According to ML-r2SCAN+rVV10, a (210)-oriented Cd₄ZnSe₅ surface (#82) (from the bulk band edges) has a conduction band minimum below the vacuum level of 4.9 eV.

At the ML-r²SCAN level, Yb₂Ir₂O₇ (#227) shows a reflectance at 650 nm of 11 %.

At the ML-r2SCAN+SOC level, C₅H₅AgBrP₅O₄ (#2) shows an E_g (r2SCAN+SOC) of 3.5 eV.

According to ML-r2SCAN+rVV10 with HSE06 band edges, a cubic CsH (100)/rhombohedral Bi₂Te₂S (0001) stack has a conduction band offset ΔE_c (positive if lower in Bi₂Te₂S) of 3.6 eV.

According to ML-r2SCAN shifted to the HSE06 gap, BeMgAlF7 (P2/c) has a threshold energy for direct absorption of 1 per micrometer of 9.9 eV.

According to ML-HSE06, La₁₂Ga₂₀O₄₇Te (#1) has a predicted direct gap E_g^dir of 3.1 eV.

At the ML-r2SCAN+SOC level, Rb₂MgH₄ (#62) shows a SOC-induced valence-band spin splitting of 0.0 meV.

At the ML-r2SCAN+SOC level, BGaO₃ (#194) shows a SOC-induced valence-band spin splitting of 0.0 meV.